Q: What does ML-DFT-r2SCAN give for the Rh-Zn-Ir compound RhZn2Ir4 (C2/m)?
A: The shear modulus is 118 GPa.

Task: estimate the ML-DFT-PBEsol result for Sr3CoGe9Pt2 (Pmm2).
Answer: shear modulus 37.3 GPa